ML-r²SCAN+U predicts that Rb2TlNiF6 in P-1, #2 has a K_0 of 50.9 GPa.
ML-r²SCAN gives Y7MoNi8Pd8 in F-43m, #216 an estimated band gap of 0.00 eV.
ML-r²SCAN gives the (100) surface plane of YAlTe3 in Pnma, #62 a surface energy of 0.28 J/m^2.
ML-r²SCAN+rVV10 with HSE06 band edges predicts that the tetragonal InGaSb2(100) [zincblende (110)]/hexagonal ZnO(11-20) heterojunction, lattice match 3 has a valence band offset ΔE_v (positive if lower in the substrate) of 2.40 eV.
ML-r²SCAN+U predicts that NaZrBr6 in C2, #5 has a ΔE_f of -1.40 eV/atom.
ML-RPBE predicts that the (001) surface of Fe8Co2Ni in C2/m has a DFT-RPBE adsorption energy E_ads of Cl of -1.41 eV.
ML-r²SCAN+D3 gives non-crystalline Ga9Ge36Si7Te36Se12 (at.%) (remark: a learned potential made the glass) an energy of formation per atom of -0.05 eV/atom.
an ML model of a dielectric-dependent hybrid + SOC gives the SrTi0.5Zr0.5O3/NaSbO3 heterojunction on Ba0.5Sr0.5HfO3(001) (remark: this method failed a lab check) a valence band offset ΔE_v (positive if lower in the second layer) of 0.22 eV.
ML-r²SCAN gives As2Te2S in P21/c (remark: without LO-TO splitting) a maximum zone-center phonon frequency (no LO-TO splitting) of 321 cm⁻¹.
ML-r²SCAN+U predicts that KMgNiAtO6 in P312, #149 has a K_0 of 62 GPa.
an ML model of a learned potential gives amorphous Si47Ta38Ti15 oxynitride with 10% N a density ρ of 4.37 g/cm³.
an ML model of a learned potential gives non-crystalline Si0.66La0.2Y0.14O1.38N0.3 a density ρ of 3.79 g/cm³.
ML-DFT-LDA gives In5BiSe in C2/m, #12 a shear modulus of 12.4 GPa.
ML-r²SCAN+rVV10 predicts that LiNiCl3 in Cmc21, #36 has a ΔE_f of -1.46 eV/atom.
ML-HSE predicts that the (001) surface plane of Rb2TeSe4 in C2/m, #12 (from the bulk band edges) has an ionisation energy of 4.48 eV.
ML-HSE gives a Bi_S center in CaB4S7 in Pmn21, #31 (remark: further charges may be stable) an acceptor level (0/1-) above E_v of 1.73 eV.
ML-r²SCAN+rVV10 gives the (011) surface plane of Tl2S3 in C2/c, #15 a surface energy of 0.31 J/m^2.
ML-r²SCAN predicts that BaSr7Si4O16 in P1 has a shear modulus of 50 GPa.
ML-r²SCAN+rVV10 predicts that non-crystalline (GeO2)0.75(ZnO)0.25 (remark: a learned potential made the glass) has a ΔE_form of -1.69 eV/atom.
an ML model of a dielectric-dependent hybrid + SOC predicts that β-Al1.25In0.5Ga0.25O3/β-Al0.25In0.25Ga1.5O3 on β-Al0.75Ga1.25O3(−201) (remark: this method failed a lab check) has a valence band offset ΔE_v (positive if lower in the second layer) of 0.00 eV.
ML-r²SCAN predicts that Zr3Zn3Pt8O4 in Imm2 has a ΔE_f of -1.47 eV/atom.
ML-r²SCAN+rVV10 with HSE06 band edges gives P63/mmc LiO(10-12) on R3m RbIO3(11-20) a valence band offset ΔE_v (positive if lower in the substrate) of 0.77 eV.
ML-r²SCAN with HSE06's shift predicts that amorphous Ga oxynitride with 71% N (remark: a learned potential made the glass; this method failed a lab check) has an estimated optical band gap E_g from the Tauc plot of 2.58 eV.
ML-r²SCAN gives amorphous Si62Ca25Fe13 oxide (remark: a learned potential made the glass) an ε(0) of 7.04.